Estimates, from a fitted model

# ML-estimated θ_D [kelvin]; ML-estimated incompressibility [GPa]; ML-estimated melting point [kelvin]; ML-estimated shear modulus [gigapascals]; ML-estimated volume per atom [Å^3]
PdBi2Si2Ni2Pt2: 208 130 1114 39.7 16.74
LaRu0.9215Os0.0485Bi2: 180 78 1453 30.0 26.4
Li2Pd3Si: 270 120 1255 35.9 13.48
Cr2InAs: 287 80 1256 41.1 16.76
HfGeRu: 348 200 2172 99 16.21
Re0.4Fe0.6: 424 270 1939 129 12.58
SmCo9Ge2: 348 150 1460 60 12.93
HoGa2Si2: 333 90 1172 43.8 19.42